Estimated by a model fitted to DFT

crystal & theory & remark & ideal work of separation (W_sep) [J/m2] \\
\hline
hexagonal Hf5Si3(10-10) deposited on cubic KZnF3(110) & estimated r2SCAN+rVV10 & this method failed a lab check: work of separation & 2.2 \\
cubic LaPd3(100) deposited on tetragonal BaNb7O9(001) & estimated r2SCAN+rVV10 & - & 2.6 \\
orthorhombic PtGe2(110) deposited on cubic MgPd(100) & estimated r2SCAN+rVV10 & - & 2.7 \\
cubic NiAl(110) deposited on TaN(11-20) (P-62m) & estimated r2SCAN+rVV10 & - & 2.3 \\